Machine-learning estimates, not calculations

| crystal | theory | remark | work of separation W_sep [J/m^2] |
|---|---|---|---|
| orthorhombic Mo₂C(101) on top of hexagonal close-packed Lu(101̄1) | estimated r2SCAN+rVV10 | - | 4.3 |
| hexagonal Tc(0001) on top of orthorhombic BaPd(010) | estimated r2SCAN+rVV10 | - | 1.92 |
| P-3m1 Ti2O(01-11) on Pm-3m HoTl(110) | estimated r2SCAN+rVV10 | - | 2.41 |
| tetragonal VNi₃(001) on top of hexagonal AlB₂(101̄2) | estimated r2SCAN+rVV10 | - | 4.25 |
| cubic YMg(110) on top of tetragonal Rb₂HgO₂(001) | estimated r2SCAN+rVV10 | this method failed a lab check: work of separation | 0.34 |
| F-43m LiZnN(110) on R-3c Ga2O3(0001) | estimated r2SCAN+rVV10 | - | 1.87 |
| Cmcm ScSi(010) on Pm-3m PdCu3(110) | estimated r2SCAN+rVV10 | - | 3.59 |
| TaSi₂(112̄1) (C40 structure) covered by CuPd(110) | estimated r2SCAN+rVV10 | this method has passed no lab check, and failed one on pairs that react | 3.69 |
| face-centered cubic Pd(111) on top of orthorhombic KAuO₂(001) | estimated r2SCAN+rVV10 | this method failed a lab check: work of separation | 0.46 |
| tetragonal Nb₄N₅(001) on top of MAX-phase Zr₂InN(0001) | estimated r2SCAN+rVV10 | - | 3.85 |
| tetragonal InGaSb₂(001) [zincblende (100)] on top of orthorhombic perovskite BaTiO₃(100) | estimated r2SCAN+rVV10 | - | 0.73 |
| tetragonal TiSb₂(110) on top of cubic SrTl(111) | estimated r2SCAN+rVV10 | - | 1.65 |
| MgF₂(110) (rutile structure) covered by Ir(111) | estimated r2SCAN+rVV10 | this method failed a lab check: a work of adhesion's change between two substrates | 0.59 |
| CsCl-type TiRe(111) on top of cubic Laves phase YPt₂(110) | estimated r2SCAN+rVV10 | - | 4.35 |
| Nb(110) on TiB(101) (FeB structure) | estimated r2SCAN+rVV10 | this method has passed no lab check, and failed one on pairs that react | 5.25 |
| cubic FeSi(110) on top of trigonal GeO₂(101̄1) | estimated r2SCAN+rVV10 | - | 1.51 |
| face-centered cubic Ag(110) on top of orthorhombic PbO(100) | estimated r2SCAN+rVV10 | this method failed a lab check: work of separation | 0.7 |
| Y₂Si₂O₇(110) (thortveitite structure) covered by Na(110) | estimated r2SCAN+rVV10 | this method failed a lab check: a work of adhesion's change between two substrates | 0.65 |
| hexagonal Co(0001) on top of tetragonal CuAlS₂(110) | estimated r2SCAN+rVV10 | this method failed a lab check: work of separation | 1.64 |
| NaCl-type ErAs(100) on top of hexagonal LaCu₂(101̄0) | estimated r2SCAN+rVV10 | - | 1.8 |
| hexagonal Mo₂GaC(0001) on top of trigonal La₂O₂Se(0001) | estimated r2SCAN+rVV10 | this method failed a lab check: work of separation | 1.77 |
| orthorhombic FeSe₂(001) on top of cubic K₂SiF₆(111) | estimated r2SCAN+rVV10 | - | 0.28 |
| Fm-3m Al(100) on Fdd2 Sr3As4(110) | estimated r2SCAN+rVV10 | this method failed a lab check: work of separation | 0.99 |
| orthorhombic ScAlN₂(010) [wurtzite (10-10)] on top of rhombohedral AlF₃(011̄2) | estimated r2SCAN+rVV10 | - | 1.09 |
| cubic InP(100) on top of rhombohedral Cs₂O(101̄4) | estimated r2SCAN+rVV10 | - | 1.04 |
| hexagonal InGaO₃(101̄2) on top of tetragonal BaAu₂O₄(100) | estimated r2SCAN+rVV10 | - | 1.63 |
| P63/mmc TaS2(0001) on R-3m Sb2Te3(0001) | estimated r2SCAN+rVV10 | this method failed a lab check: work of separation | 0.33 |
| hexagonal Ru(101̄0) on top of MAX-phase V₂GaC(0001) | estimated r2SCAN+rVV10 | - | 6.01 |
| cubic NbN(100) on top of body-centered cubic Mo(110) | estimated r2SCAN+rVV10 | - | 3.7 |
| tetragonal Ba₂CaWO₆(112) on top of double perovskite Ca₃WO₆(101̄) | estimated r2SCAN+rVV10 | - | 2.81 |
| tetragonal Zr₂Si(001) on top of α-V₃S(110) | estimated r2SCAN+rVV10 | - | 3.45 |
| Pnma HfSi(110) on P63mc AlN(11-20) | estimated r2SCAN+rVV10 | this method failed a lab check: work of separation | 1.69 |